{"compound": "monoclinic Ti6CuIn5", "space_group": "C2/m, monoclinic", "method": "ML-PBEsol", "bulk modulus [GPa]": 111}
{"compound": "P6422 TaSi2(0001) on P4/nmm SrTiN2(001)", "method": "ML-r²SCAN+rVV10 with HSE06 band edges", "remark": "this method failed a lab check", "electron barrier [eV]": -0.03}
{"compound": "orthorhombic SmTaON2", "space_group": "P2_12_12_1, orthorhombic", "method": "ML-r2SCAN", "shear modulus [GPa]": 115}
{"compound": "orthorhombic GaSAt", "space_group": "Pca2_1, orthorhombic", "method": "ML-optB86b-vdW", "formation energy [eV per atom]": -0.49}
{"compound": "amorphous W31Zr52Ta13Mo4", "method": "ML-r2SCAN", "remark": "a learned potential made the glass", "formation energy [eV/atom]": 0.24}
{"compound": "hexagonal BeSe(11-20) surface", "space_group": "P6_3mc, hexagonal", "method": "ML-r2SCAN", "surface energy [J/m²]": 0.49}
{"compound": "ScAl3(100)/La2SiO5(100), coincidence cell 2", "method": "ML-r²SCAN+rVV10", "remark": "this method failed a lab check", "work of separation [J/m²]": 1.10}
{"compound": "monoclinic FeCr2Se4(001) surface", "space_group": "C2/m, monoclinic", "method": "ML-RPBE", "adsorption energy of O by RPBE [eV]": 1.13}
{"compound": "ML BiOBr/HfTe2", "method": "ML-r²SCAN+rVV10 with HSE06 band edges", "remark": "this method failed a lab check", "electron barrier [eV]": 0.00}
{"compound": "cubic V6SiSb", "space_group": "Pm-3, cubic", "method": "ML-r2SCAN", "plasma frequency [eV]": 3.00}
{"compound": "triclinic Na2LiAg3Pd3Cl12", "space_group": "P-1, triclinic", "method": "ML-r²SCAN+rVV10", "mean electron effective mass [electron masses]": 2.13}
{"compound": "tetragonal Fr2HgI2F2", "space_group": "I4/mmm, tetragonal", "method": "ML-r²SCAN+rVV10", "mean electron effective mass [electron masses]": 0.43}